Estimates for ideal, clean interfaces

W(110)/B-terminated MgB2(0001) / ML-r²SCAN+rVV10 (remark: this method has passed no lab check, and failed one on pairs that react) / ideal work of separation 6.46 J/m2
PaIr3(110)/SrY2O4(100) junction / ML-r²SCAN+rVV10 (remark: this method failed a lab check: work of separation) / ideal work of separation 1.53 J/m2
LaZn(110)/TlSbTe2(10-14) junction / ML-r²SCAN+rVV10 (remark: this method failed a lab check: work of separation) / ideal work of separation 1.76 J/m2
LaRh2(110)/LaCu2(10-11) junction / ML-r²SCAN+rVV10 / ideal work of separation 2.8 J/m2
Bi2MoO6(110)/KCuO2(010) junction / ML-r²SCAN+rVV10 / ideal work of separation 0.59 J/m2
R-3c LaAlO3(01-12) on Pm-3m Sr3BiN(100) / ML-r²SCAN+rVV10 / ideal work of separation 2.06 J/m2
CaTi2O4(001)/Ir2Si(001) junction / ML-r²SCAN+rVV10 / ideal work of separation 2.11 J/m2
C2/m Pt3Si(110) on P212121 BaGeO3(001) / ML-r²SCAN+rVV10 (remark: this method failed a lab check: work of separation) / ideal work of separation 1.18 J/m2
Cd(0001)/Nb2C(100) junction / ML-r²SCAN+rVV10 / ideal work of separation 2.75 J/m2
Cu15Si4(100)/TiTc(100) junction / ML-r²SCAN+rVV10 / ideal work of separation 4 J/m2
P-62m Pd2Si(10-10) on P-3m1 HfS2(0001) / ML-r²SCAN+rVV10 (remark: this method failed a lab check: work of separation) / ideal work of separation 0.83 J/m2
P4/mmm FePt(100) on P-3m1 Ge2Sb2Te5(0001) / ML-r²SCAN+rVV10 (remark: this method failed a lab check: work of separation) / ideal work of separation 1.58 J/m2
Fd-3m NdMg2(111) on Pm-3m CoGa(111) / ML-r²SCAN+rVV10 / ideal work of separation 3.38 J/m2
Ir(001) on W-ended W2B(001) (CuAl2 structure) / ML-r²SCAN+rVV10 (remark: this method has passed no lab check, and failed one on pairs that react) / ideal work of separation 7.08 J/m2
TaNi2(001)/Ba2Bi2O5(100) junction / ML-r²SCAN+rVV10 (remark: this method failed a lab check: work of separation) / ideal work of separation 1.45 J/m2
LuVO4(110)/Li2PdO2(011) junction / ML-r²SCAN+rVV10 / ideal work of separation 0.48 J/m2
Pnma SrRuO3(010) on Pm-3m Cu3Au(110) / ML-r²SCAN+rVV10 / ideal work of separation 2.29 J/m2
I4/mcm CoSn2(101) on P-3m1 HfSe2(0001) / ML-r²SCAN+rVV10 (remark: this method failed a lab check: work of separation) / ideal work of separation 0.36 J/m2
I4/mmm TiAl3(001) on R-3m Bi(0001) / ML-r²SCAN+rVV10 / ideal work of separation 1.32 J/m2
Ta2Se(001)/NbO(100) junction / ML-r²SCAN+rVV10 / ideal work of separation 1.38 J/m2
MoSi2(101)/Ag(110) junction / ML-r²SCAN+rVV10 / ideal work of separation 2.5 J/m2
MgB4(001)/monoclinic Al2O3(100) junction / ML-r²SCAN+rVV10 / ideal work of separation 0.89 J/m2
P-3m1 SrMg2N2(0001) on Fm-3m Li3Sb(111) / ML-r²SCAN+rVV10 / ideal work of separation 0.79 J/m2
R-3m CuAlO2(11-20) on P-3m1 Nd2O3(0001) / ML-r²SCAN+rVV10 / ideal work of separation 1.49 J/m2
Zr3Si(100)/Y3Ge5(011) junction / ML-r²SCAN+rVV10 / ideal work of separation 3.16 J/m2
Ni3B(010)/YOF(0001) junction / ML-r²SCAN+rVV10 (remark: this method failed a lab check: work of separation) / ideal work of separation 0.85 J/m2
P63/mmc Ti(10-10) on P-62m Pd2Si(11-21) / ML-r²SCAN+rVV10 / ideal work of separation 4.22 J/m2
SrNbO3(100)/CaNb2O6(100) junction / ML-r²SCAN+rVV10 (remark: this method failed a lab check: work of separation) / ideal work of separation 1.83 J/m2
ErMg(110)/cubic LaAlO3(110) junction / ML-r²SCAN+rVV10 (remark: this method failed a lab check: work of separation) / ideal work of separation 2.47 J/m2
P63/mmc Ti3AlC2(0001) on I-42d CuAlSe2(101) / ML-r²SCAN+rVV10 (remark: this method failed a lab check: work of separation) / ideal work of separation 2.49 J/m2
Re(10-10)/LaSb(100) junction / ML-r²SCAN+rVV10 / ideal work of separation 2.62 J/m2
Fm-3m Au(111) on C2/m In2Ge2O7(010) / ML-r²SCAN+rVV10 (remark: this method failed a lab check: work of separation) / ideal work of separation 1.01 J/m2